Estimates, from a fitted model

ML-estimated band gap [eV]
Ca2ZnS5, 2.7
In13Se17Br3, 1.8
Ca2Te2O7, 3.5
Fe0.05Cr1.95O3, 2.9
CrSb2Cl2O11, 2.8
Ba0.08Cu1.84O0.78N0.3 [Pn-3m, #224], 1.7
KMnI3, 3.5
La3AsO5H2, 2.3
Nd4GaSbSe9, 1.5
Ti0.03V2.97BiPb3O12, 2.5
SmAlSe2, 1.4
Cu3NbS3.7Se0.3, 2.5
Mg3Mo2O9, 4.1
Dy0.95La0.05LuSe3, 1.6
CsCr(SeO3)2, 3.1
Zn0.4Cd0.6GeP2, 1.9
K2CeBr6 [Fm-3m, #225], 3.0
CsPbBa0.04C0.96O3F, 4.2
SrHgGeTe4, 1.0
BaAlAsSe, 2.0
Cu1.92O0.78N0.255C0.045, 2.2
Co0.29Ni0.71TiO3, 2.3
SrZr0.5Ti0.5N2, 1.7
Ba5Ti4Cl4O11, 3.5
CsPb0.47Sn0.53I3, 1.3
MgAg2GeSe4, 1.9
ScAgSe2, 1.3
Cs2SnCl5.61Br0.39 [Fm-3m, #225], 4.3
Na2Li3Yb2As3F26, 4.9
Sc0.97V0.03N0.87O0.1, 1.4
Sn0.94Eu0.06Se, 0.8
Pr3Mg4TaGe2O15, 4.8